Surrogate-model predictions

formula; theory; remark; W_sep [J m⁻²]
P6/mmm NbAu2(10-11) on Pm-3m YMg(100); ML-r2SCAN+rVV10; -; 3.19
Pm-3n Nb3Au(110) on Pm-3n Nb3Te(100); ML-r2SCAN+rVV10; -; 4.66
P63/mmc AuSn(10-11) on I4/mmm Rb2HgO2(101); ML-r2SCAN+rVV10; this method failed a lab check: work of separation; 0.58
BaCeO3(010) (Pnma)/GeTe(11-20) (R3m); ML-r2SCAN+rVV10; -; 0.76
Ag2GeS3(100) (Cmc21)/TlErS2(0001) (R-3m); ML-r2SCAN+rVV10; -; 0.24
Pt3Sn(111)/tungsten carbide-structured MoC(10−11) stack; ML-r2SCAN+rVV10; this method has passed no lab check, and failed one on pairs that react; 3.37
I4/mmm SrGa4(101) on R-3m RbHoS2(11-20); ML-r2SCAN+rVV10; this method failed a lab check: work of separation; 1.02
C(0001) (P63/mmc)/Hf2Te(001) (C2/m); ML-r2SCAN+rVV10; -; 0.43
Ca(110) (Fm-3m)/Co2FeAl(110) (Fm-3m); ML-r2SCAN+rVV10; -; 2.27
TiGe2(001) (Fddd)/AuSn(10-10) (P63/mmc); ML-r2SCAN+rVV10; -; 1.4
Nb6C5(021) (C2/m)/NbB(010) (Cmcm); ML-r2SCAN+rVV10; -; 3.88
Fe2B(001) (I4/mcm)/ScAl3(100) (Pm-3m); ML-r2SCAN+rVV10; -; 3.95